ML estimates for possibly hypothetical materials (not simulated directly).

- LaSi2 contact to GaAs(110): ML-DFT (r2SCAN) interface energy -0.1 J/m²
- ML WSi2N4 in contact with NiSi2(110): ML-r2SCAN+rVV10 with HSE06 band edges (remark: this method failed a lab check) electron barrier 1.6 eV
- P (phosphorus) [Fm-3m], isolated Sr solute atom: ML-DFT (r2SCAN) heat of solution from its element -0.3 eV
- TaGe2(10-11) (P6_222) on top of BiGaO3(001) (Pcca): ML-r2SCAN+rVV10 (remark: this method failed a lab check) work of separation 1.3 J/m²
- Sc2 Se4 Sn1 [Pnma], interstitial hydrogen atom: an ML model of the study of a defect (r2SCAN+rVV10, against HSE06's band edges) (remark: further charges may be stable) defect's formation energy in mid-gap, under the growth that favours it 1.5 eV
- LaPd3 on Ge(001): ML-DFT (r2SCAN) interface energy 0.0 J/m²
- β-Al0.75In0.25GaO3/β-Al1.25Ga0.75O3 on β-Al0.25In0.25Ga1.5O3(010): an ML model of a dielectric-dependent hybrid+SOC (remark: this method failed a lab check) hole barrier from the first layer into the second 0.1 eV
- monolayer PtSe2 on Sc(0001): ML-r2SCAN+rVV10 unrelaxed work of separation 3.8 J/m²
- Al2Ir3 [P-3m1], Ir and Al on each other's sites, charge: 0: ML-DFT (r2SCAN) energy to exchange two nearby atoms 2.4 eV
- NaMg4P3 [R-3m], (0001) surface: ML-r2SCAN+rVV10 ionization energy 3.0 eV
- amorphous Ge19Se49Te19Si13: ML-r2SCAN+rVV10 (remark: a learned potential made the glass) density 4.2 g/cm³
- Br in Co at 850 K: ML-DFT (r2SCAN) free energy of segregation to grain boundaries -1.2 eV
- Ca3 O1 S4 Sc8 [R-3m]: ML-DFT (r2SCAN) formation energy -1.4 eV per atom
- Fe1 Ge2 Rh1(100) slab [P2_1]: ML-RPBE adsorption energy of N by RPBE 0.8 eV
- Ca1 Mg2 Sn2(10-12) slab [P-3m1]: ML-RPBE adsorption energy of CO by RPBE -0.4 eV
- H1 Hf1 N1(10-17) slab [R-3m], from the bulk band edges: ML-hybrid DFT (HSE06) ionization energy 5.5 eV
- Ba2 Hf1 O4 [I4/mmm], niobium substituting for hafnium: ML-DD-RSH-CAM (remark: further charges may be stable) transition level above valence band (0/-1) 5.3 eV
- CaMg6ZnO8 [P4/mmm], (001) surface: ML-DFT (r2SCAN) ionization energy 4.3 eV
- Cs1 Mg1 Mo1 O9 P1 Zr1(010) slab [P-1], from the bulk band edges: ML-hybrid DFT (HSE06) ionization energy 7.0 eV
- Mg1 S5 Zn4 [I-4]: ML-hybrid DFT (HSE06) formation energy -1.1 eV per atom
- Ca0.5Sr0.5ZrO3/KNbO3 interface grown on LaScO3(001): an ML model of a dielectric-dependent hybrid+SOC (remark: this method failed a lab check) electron barrier from the first layer into the second -2.6 eV
- Amm2 La4O4Se3(010) on F-43m InP(111)B: ML-r2SCAN+rVV10 with HSE06 band edges valence offset (film less substrate) -0.5 eV
- ML MoSSe (Se side down) in contact with Nb2CS2: ML-r2SCAN+rVV10 with HSE06 band edges (remark: this method failed a lab check) electron barrier 1.7 eV
- Ba2 O8 Ru3(110) slab [C2/m], from the bulk band edges: ML-hybrid DFT (HSE06) ionization energy 4.2 eV